Estimates for ideal, clean interfaces

Formula  Theory  Ideal work of separation [J m-2]
Fm-3m Th(100) on Fm-3m ScSb(100)  surrogate r²SCAN+rVV10  1.6